Estimates from a network trained on simulations for materials that may not exist (not simulated directly)

Cu(100) covered by BeO(11-20) was studied in ML-r²SCAN+rVV10 (remark: this method failed a lab check), where its work of separation (WoS) equals 0.86 J/m².

Within ML-r²SCAN+rVV10, K3OI(110) covered by Ti2GaC(0001) (remark: this method failed a lab check) is found to have a work of separation (WoS) of 0.48 J/m².

Nb2C(201) covered by Co2MnAl(111) was studied in ML-r²SCAN+rVV10 (remark: this method failed a lab check), where its work of separation (WoS) equals 4.78 J/m².

Within ML-r²SCAN+rVV10, RuS2(100) covered by AlB2(10-11) (remark: this method failed a lab check) is found to have a work of separation (WoS) of 1.78 J/m².

Ca2Ge(011) covered by Ag(111) was studied in ML-r²SCAN+rVV10 (remark: this method failed a lab check), where its work of separation (WoS) equals 1.40 J/m².

Within ML-r²SCAN+rVV10, ThTe(111) covered by NaBr(100) (remark: this method failed a lab check) is found to have a work of separation (WoS) of 0.65 J/m².

Within ML-r²SCAN+rVV10, ZnSnAs2(100) covered by RbErO2(0001) (remark: this method failed a lab check) is found to have a work of separation (WoS) of 0.35 J/m².

Within ML-r²SCAN+rVV10, La2TiO5(001) covered by BeTe(100) (remark: this method failed a lab check) is found to have a work of separation (WoS) of 1.70 J/m².

Within ML-r²SCAN+rVV10, ZnP2(001) covered by ZrSiSe(001) (remark: this method failed a lab check) is found to have a work of separation (WoS) of 0.42 J/m².

InGaO3(10-10) covered by CrGeTe3(0001), coincidence cell 2 was studied in ML-r²SCAN+rVV10 (remark: this method failed a lab check), where its work of separation (WoS) equals 0.36 J/m².

Nb2O5(111) covered by AgTaF6(001) was studied in ML-r²SCAN+rVV10 (remark: this method failed a lab check), where its work of separation (WoS) equals 0.86 J/m².

Within ML-r²SCAN+rVV10, P4/nmm SnO(001) on Aem2 Bi2TeO5(100) (remark: this method failed a lab check) is found to have a work of separation (WoS) of 0.27 J/m².

CoSi2(111) covered by LiGa(111) was studied in ML-r²SCAN+rVV10 (remark: this method failed a lab check), where its work of separation (WoS) equals 1.67 J/m².

Within ML-r²SCAN+rVV10, WP2(010) covered by Sm(0001) (remark: this method failed a lab check) is found to have a work of separation (WoS) of 3.16 J/m².

Within ML-r²SCAN+rVV10, Mg(0001) covered by YOF(0001) (remark: this method failed a lab check) is found to have a work of separation (WoS) of 0.42 J/m².

Within ML-r²SCAN+rVV10, VH2(111) covered by Sr3V2O8(0001) (remark: this method failed a lab check) is found to have a work of separation (WoS) of 0.56 J/m².

CaS(100) covered by SrMg2As2(0001) was studied in ML-r²SCAN+rVV10 (remark: this method failed a lab check), where its work of separation (WoS) equals 0.77 J/m².

Within ML-r²SCAN+rVV10, NiSi3P4(100) covered by Cs2PbCl6(111) (remark: this method failed a lab check) is found to have a work of separation (WoS) of 0.69 J/m².

CdO(100) covered by MgS(100) was studied in ML-r²SCAN+rVV10 (remark: this method failed a lab check), where its work of separation (WoS) equals 0.81 J/m².

Within ML-r²SCAN+rVV10, HfMo2(110) covered by ScAl3(111) (remark: this method failed a lab check) is found to have a work of separation (WoS) of 3.88 J/m².

P2/c ScTaO4(010) on Pnma MoO3(100) was studied in ML-r²SCAN+rVV10 (remark: this method failed a lab check), where its work of separation (WoS) equals 0.37 J/m².

P6/mmm YGa2(11-20) on P61 In2Se3(10-10) was studied in ML-r²SCAN+rVV10 (remark: this method failed a lab check), where its work of separation (WoS) equals 1.33 J/m².

Within ML-r²SCAN+rVV10, PtO2(100) covered by SiO2(101) (I-42d), coincidence cell 2 (remark: this method failed a lab check) is found to have a work of separation (WoS) of 2.46 J/m².

CsF(110) covered by WS2(0001), coincidence cell 2 was studied in ML-r²SCAN+rVV10 (remark: this method failed a lab check), where its work of separation (WoS) equals 0.23 J/m².